* MgGaF5 [Immm], (101)-oriented surface, from the bulk band edges: ML-r2SCAN ionization energy 9.98 eV
* MgMn2SeO2 [P63/m], (21-31)-oriented surface, from the bulk band edges: ML-HSE06 ionization energy 5.53 eV
* Sm3BiO6 [R-3], (2-1-13)-oriented surface, from the bulk band edges: ML-HSE06 (remark: 4f levels left out) ionization energy 4.60 eV
* HgSiS3 [P-1], (10-1)-oriented surface, from the bulk band edges: ML-r2SCAN ionization energy 6.42 eV
* Ca4SnS5 [C2/m], (131)-oriented surface, from the bulk band edges: ML-r²SCAN+rVV10 ionization energy 4.33 eV
* Sn7Ge9O24 [R3c], (01-12)-oriented surface, from the bulk band edges: ML-r²SCAN+U ionization energy 6.03 eV
* Cs2AgTaS4 [Fddd], (110)-oriented surface, from the bulk band edges: ML-r²SCAN+rVV10 ionization energy 4.97 eV
* BaLaFeSe4 [Pmma], (210)-oriented surface, from the bulk band edges: ML-HSE06 ionization energy 5.38 eV
* Pb2MnO2(GeO3)2Cl [P21], (001)-oriented surface, from the bulk band edges: ML-HSE06 ionization energy 7.79 eV
* Er6Ge4S17 [P2/c], (10-2)-oriented surface, from the bulk band edges: ML-r2SCAN (remark: 4f levels left out) ionization energy 6.27 eV
* La2In3BO9 [P-1], (21-1)-oriented surface, from the bulk band edges: ML-r2SCAN ionization energy 6.25 eV
* GeV2O6 [P21/m], (100) surface, from the bulk band edges: ML-r²SCAN+U ionization energy 6.83 eV
* CsH [Fm-3m], (210) surface, from the bulk band edges: ML-HSE06 ionization energy 3.69 eV
* SnS2 (tin disulfide) [Ibam], (110)-oriented surface, from the bulk band edges: ML-HSE06 ionization energy 7.20 eV
* Ca3N2 [Ia-3], (111) surface, from the bulk band edges: ML-HSE06 ionization energy 2.75 eV
* MgNb4O10 [P1], (1-10)-oriented surface, from the bulk band edges: ML-HSE06 ionization energy 4.83 eV